crystal & space group & method & hole effective mass [m_e] \\
\hline
orthorhombic K$_{3}$Na$_{8}$NpAl$_{2}$Ru$_{2}$O$_{14}$ & Fdd2, No. 43 & ML-r2SCAN & 18.7 \\
triclinic ReF$_{7}$ & P$\bar{1}$, No. 2 & ML-r2SCAN+rVV10 & 27.4 \\
hexagonal SrPr$_{4}$ON$_{4}$ & P$\bar{6}$c2, No. 188 & ML-r2SCAN & 1.02 \\
orthorhombic RaCuScS$_{3}$ & Cmcm, No. 63 & ML-r2SCAN & 0.84 \\
K2Na6SiGeO8 & C2/m & ML-r2SCAN & 12.2 \\
KLu2CuSe4 & Cmcm & ML-r2SCAN+rVV10 & 0.66 \\
Mg2Sn3Bi4S12 & P-1 & ML-r2SCAN+rVV10 & 0.80 \\
tetragonal LaBiV$_{2}$O$_{8}$ & I$\bar{4}$m2, No. 119 & ML-r2SCAN & 1.64 \\
orthorhombic FrCuThS$_{3}$ & Cmcm, No. 63 & ML-r2SCAN+rVV10 & 2.12 \\
orthorhombic Ti$_{3}$WN$_{6}$ & Cmc2$_{1}$, No. 36 & ML-r2SCAN & 1.36 \\
triclinic C$_{7}$H$_{2}$IF$_{4}$NO & P$\bar{1}$, No. 2 & ML-r2SCAN+rVV10 & 5.5 \\
monoclinic C$_{14}$H$_{22}$O$_{4}$ & P2$_{1}$, No. 4 & ML-r2SCAN & 11.1 \\